Crystal; Theory; Remark; Result
amorphous Si0.9Sc0.1O1.95 on Ge; ML-r2SCAN with hybrid band edges; "a learned potential made the glass; this method failed a lab check"; conduction band offset (Si0.9Sc0.1O1.95 relative to Ge) 4.41 eV
InP with a Hf0.8In0.2O1.9 overlayer; ML-r2SCAN with hybrid band edges; "a learned potential made the glass; this method failed a lab check"; conduction band offset (Hf0.8In0.2O1.9 relative to InP) 1.80 eV
amorphous Pr0.6Al0.4O1.5 on monolayer WS2; ML-r2SCAN with hybrid band edges; "a learned potential made the glass; this method failed a lab check; 4f levels left out"; conduction band offset (Pr0.6Al0.4O1.5 relative to WS2) 3.10 eV
amorphous Al0.9Zr0.1O1.55 on 4H-SiC; ML-r2SCAN with hybrid band edges; "a learned potential made the glass; this method failed a lab check"; conduction band offset (Al0.9Zr0.1O1.55 relative to 4H-SiC) 1.16 eV
Ga2AsP with a Sc0.5Si0.5As1.17 overlayer; ML-r2SCAN with hybrid band edges; "a learned potential made the glass; this method failed a lab check"; conduction band offset (Sc0.5Si0.5As1.17 relative to Ga2AsP) 0.83 eV
amorphous AlDyO3 on monolayer WSe2; ML-r2SCAN with hybrid band edges; "a learned potential made the glass; this method failed a lab check; 4f levels left out"; conduction band offset (AlDyO3 relative to WSe2) 2.28 eV
Ge with a Ho0.7Ta0.3O1.8 overlayer; ML-r2SCAN with hybrid band edges, after melting in r2SCAN; "this method failed a lab check; 4f levels left out"; conduction band offset (Ho0.7Ta0.3O1.8 relative to Ge) 2.52 eV
amorphous Lu0.9Ca0.1O1.45 on GaN; ML-r2SCAN with hybrid band edges; "a learned potential made the glass; this method failed a lab check"; conduction band offset (Lu0.9Ca0.1O1.45 relative to GaN) 1.33 eV
amorphous BTbO3 on 4H-SiC; ML-r2SCAN with hybrid band edges; "a learned potential made the glass; this method failed a lab check; 4f levels left out"; conduction band offset (BTbO3 relative to 4H-SiC) 1.34 eV
Si with an Al0.7Si0.3O0.66N0.66 overlayer; ML-r2SCAN with hybrid band edges; "a learned potential made the glass; this method failed a lab check"; conduction band offset (Al0.7Si0.3O0.66N0.66 relative to Si) 1.37 eV
monolayer MoS2 with a Ge0.9Tm0.1O1.95 overlayer; ML-r2SCAN with hybrid band edges; "a learned potential made the glass; this method failed a lab check; 4f levels left out"; conduction band offset (Ge0.9Tm0.1O1.95 relative to MoS2) 0.76 eV
GaN with a Mg2Y2O5 overlayer; ML-r2SCAN with hybrid band edges; "a learned potential made the glass; this method failed a lab check"; conduction band offset (Mg2Y2O5 relative to GaN) 1.19 eV
Si3Ge with an AlO0.33N0.78 overlayer; ML-r2SCAN with hybrid band edges; "a learned potential made the glass; this method failed a lab check"; conduction band offset (Al1O0.33N0.78 relative to Si3Ge) 1.21 eV
amorphous Ba0.6Hf0.4O1.4 on GaN; ML-r2SCAN with hybrid band edges; "a learned potential made the glass; this method failed a lab check"; conduction band offset (Ba0.6Hf0.4O1.4 relative to GaN) 1.60 eV
monolayer WS2 with a BaO overlayer; ML-r2SCAN with hybrid band edges; "a learned potential made the glass; this method failed a lab check"; conduction band offset (BaO relative to WS2) 2.38 eV
4H-SiC with a GeSiO4 overlayer; ML-r2SCAN with hybrid band edges; "a learned potential made the glass; this method failed a lab check"; conduction band offset (GeSiO4 relative to 4H-SiC) 1.32 eV
GaN with an Al0.6Hf0.4O0.38N0.88 overlayer; ML-r2SCAN with hybrid band edges; "a learned potential made the glass; this method failed a lab check"; conduction band offset (Al0.6Hf0.4O0.38N0.88 relative to GaN) 0.98 eV
amorphous Pr0.7Al0.3Se1.5 on 4H-SiC; ML-r2SCAN with hybrid band edges; "a learned potential made the glass; this method failed a lab check; 4f levels left out"; conduction band offset (Pr0.7Al0.3Se1.5 relative to 4H-SiC) 0.21 eV
amorphous Sn0.9Zr0.1O2 on Ge; ML-r2SCAN with hybrid band edges; "a learned potential made the glass; this method failed a lab check"; conduction band offset (Sn0.9Zr0.1O2 relative to Ge) -0.46 eV
4H-SiC with a Mg0.6Zr0.4O1.4 overlayer; ML-r2SCAN with hybrid band edges; "a learned potential made the glass; this method failed a lab check"; conduction band offset (Mg0.6Zr0.4O1.4 relative to 4H-SiC) 0.46 eV
Ge with a Sn0.7Sc0.3O1.15 overlayer; ML-r2SCAN with hybrid band edges; "a learned potential made the glass; this method failed a lab check"; conduction band offset (Sn0.7Sc0.3O1.15 relative to Ge) 0.65 eV
monolayer MoS2 with an Al0.7La0.3O1.5 overlayer; ML-r2SCAN with hybrid band edges; "a learned potential made the glass; this method failed a lab check"; conduction band offset (Al0.7La0.3O1.5 relative to MoS2) 3.06 eV
GaN with an Al0.5Si0.5O1.07N0.46 overlayer; ML-r2SCAN with hybrid band edges; "a learned potential made the glass; this method failed a lab check"; conduction band offset (Al0.5Si0.5O1.07N0.46 relative to GaN) 2.92 eV
GaN with a Hf0.8Zr0.2O2 overlayer; ML-r2SCAN with hybrid band edges; "a learned potential made the glass; this method failed a lab check"; conduction band offset (Hf0.8Zr0.2O2 relative to GaN) 1.74 eV